Estimates for ideal, clean interfaces

[surrogate r2SCAN+rVV10] Ca3SiO(100) (Pnma) on CaO2H2(0001) (P-3m1): work of separation per unit area = 0.82 J m-2
[surrogate r2SCAN+rVV10] PrHg(110) (Pm-3m) on LaSeF(10-10) (P63/mmc) (remark: this method failed a lab check: work of separation): work of separation per unit area = 0.97 J m-2
[surrogate r2SCAN+rVV10] R3m BaTiO3(11-20) on Fm-3m CdO(100): work of separation per unit area = 0.91 J m-2
[surrogate r2SCAN+rVV10] Mo3Ge(111) (Pm-3n) on BaTiSi3O9(0001) (P-6c2) (remark: this method failed a lab check: work of separation): work of separation per unit area = 2.07 J m-2
[surrogate r2SCAN+rVV10] Pm-3m NbIr3(111) on Pm-3m ScAl3(100): work of separation per unit area = 4.7 J m-2
[surrogate r2SCAN+rVV10] Ag2SO4(111) (Fddd) on RuSi(110) (P213): work of separation per unit area = 1.58 J m-2
[surrogate r2SCAN+rVV10] NiFe2O4(100) (Imma) [spinel (110)] on BeS(110) (F-43m): work of separation per unit area = 1.54 J m-2
[surrogate r2SCAN+rVV10] KTbS2(0001) (R-3m) on AgCuS(100) (Cmcm): work of separation per unit area = 0.45 J m-2
[surrogate r2SCAN+rVV10] Yb(111) (Fm-3m) on TiH2(101) (I4/mmm): work of separation per unit area = 1.57 J m-2
[surrogate r2SCAN+rVV10] La2BiO2(103) (I4/mmm) on Pt(110) (Fm-3m): work of separation per unit area = 2.44 J m-2
[surrogate r2SCAN+rVV10] La2O2Se(01-11) (P-3m1) on AlInAs2(112) (P-4m2) [zincblende (110)]: work of separation per unit area = 0.92 J m-2
[surrogate r2SCAN+rVV10] MnPt(110) (P4/mmm) on Si(110) (Fd-3m) (remark: this method failed a lab check: work of separation): work of separation per unit area = 3.17 J m-2
[surrogate r2SCAN+rVV10] TlI(001) (Cmcm) on RbLuSe2(10-14) (R-3m): work of separation per unit area = 0.46 J m-2
[surrogate r2SCAN+rVV10] CuInS2(101) (I-42d) on B6As(01-12) (R-3m): work of separation per unit area = 2.08 J m-2
[surrogate r2SCAN+rVV10] CoAl(110) on TiO2(110) (rutile structure) (remark: this method failed a lab check: a work of adhesion's change between two substrates): interface separation energy = 1.31 J m-2
[surrogate r2SCAN+rVV10] VB(010) (Cmcm) on KErTe2(0001) (R-3m) (remark: this method failed a lab check: work of separation): work of separation per unit area = 0.44 J m-2